compound & symmetry & system & theory & remark & result \\
\hline
Ag with O in solid solution (900 K) & - & - & ML-r2SCAN & - & segregation free energy at grain boundaries (ΔF_seg) -0.32 eV \\
BaTa2TlCd2O9 & P1 & - & ML-HSE06 & - & estimated electronic band gap 1.81 eV \\
GaAs1−xSbx (x = 0.75)/AlAs1−xSbx (x = 0.5625) heterojunction (substrate: GaSb(001)) & - & - & ML-HSE06 with spin–orbit coupling & this method failed a lab check & valence band offset (first layer relative to the second layer) 0.54 eV \\
lithium metasilicate (Li2SiO3) & Cmc21 & (100) face & ML-r2SCAN & - & IP 6.26 eV \\
Al0.0625Ga0.9375As0.75P0.25/In0.1875Ga0.8125As0.625Sb0.375 on GaAs(110) & - & - & ML-HSE06 with spin–orbit coupling & this method failed a lab check & valence band offset (first layer relative to the second layer) -0.78 eV \\
LiScSi2O6 & P-1 & - & ML-HSE06 & - & high-frequency dielectric constant 2.86 \\
Ba7Sc3Te9P2Au5 & P21 & - & ML-HSE06 & - & estimated electronic band gap 1.27 eV \\
Ba2Ag3In4Ga & P-4m2 & - & ML-r2SCAN & - & K0 48.6 GPa \\
CaLaBi & I4/mmm & - & ML-r2SCAN+rVV10 & - & estimated electronic band gap 0.00 eV \\
Sr6Zn2YO9 (2-1-14) & P-31m & - & ML-r2SCAN+rVV10 & - & surface energy 0.76 J/m^2 \\
BiCoMn2O6 & Pc & at 300 kelvin & ML-r2SCAN+U & - & lattice thermal conductivity without isotope scattering 2.72 W m-1 K-1 \\
Fe3Pt4Ga & P4/mmm & (102) surface & ML-r2SCAN & - & surface energy 1.81 J/m^2 \\
CaZrBi2 & R-3m & - & ML-r2SCAN+rVV10 & - & plasma energy ħω_p 2.55 eV \\
La4Rh3 on 6H-SiC(000-1) & - & - & ML-r2SCAN with HSE06 band edges & this method failed a lab check & n-type barrier height 1.66 eV \\
Ba6BiSc(BO3)6 & R-3 & - & ML-r2SCAN & - & isotope-pure κph at T = 300 K, averaged over directions (BTE, r2SCAN) 1.39 W m-1 K-1 \\
ML GaTe in contact with Ta(111) & - & - & ML-r2SCAN+rVV10 with HSE06 band edges & this method failed a lab check & n-type barrier height 1.22 eV \\
RbK2Ag3Sb2 & R-3m & (10-17) surface & ML-r2SCAN+rVV10 & - & surface energy 0.47 J/m^2 \\
BaBiO3(10-1)/CuGaS2(110) & - & - & ML-r2SCAN+rVV10 & this method failed a lab check & ideal work of separation 1.17 J/m^2 \\
Fe(110)/Dy2O3(110) & - & - & ML-r2SCAN+rVV10 & this method failed a lab check & ideal work of separation 1.50 J/m^2 \\
amorphous 56.2K2O·43.8WO3 & - & - & ML-r2SCAN+rVV10 & a learned potential made the glass & elastic modulus 26.3 GPa \\
Si4Ni10AgAu & Pmma & - & ML-r2SCAN & - & plasma energy ħω_p 3.16 eV \\
KNa2CrO4 & I-42m & - & ML-r2SCAN+U & - & effective mass (holes) 8.9 mₑ \\
BaF2 & Pnma & O on F's site & ML-r2SCAN with HSE06 band edges & further charges may be stable & trap level Et − Ev (+1/0) 1.84 eV \\
SrAl2Se4 & I422 & - & ML-HSE06 & - & high-frequency dielectric constant 4.93 \\
PtHfO4 & Imma & interstitial O & ML-HSE06 & further charges may be stable & trap level Et − Ev (+1/0) 0.57 eV \\
C10H4Cl4N2O2 & C2/c & - & ML-HSE06, on the structure from r2SCAN+rVV10 & - & high-frequency dielectric constant (HSE06) 3.09 \\
crystalline Hf3Rh/amorphous Al2O3 & - & - & ML-r2SCAN & a learned potential made the glass; this method failed a lab check & WF_eff 3.68 eV \\
Al(001) on TiO2-ended SrTiO3(001) & - & - & ML-r2SCAN+rVV10 with HSE06 band edges & - & n-type barrier height 0.05 eV \\
ZrNi4Pt & F-43m & - & ML-r2SCAN+rVV10 & - & estimated electronic band gap 0.00 eV \\
Co3H & P63/mmc & - & ML-r2SCAN & - & K0 222 GPa \\
K5InSe4 & Pmn21 & - & ML-r2SCAN+rVV10 & - & effective mass (holes) 4.2 mₑ \\
film of YB12 on InAlAs2(001) & - & - & ML-r2SCAN with HSE06 band edges & this method failed a lab check & n-type barrier height 0.42 eV \\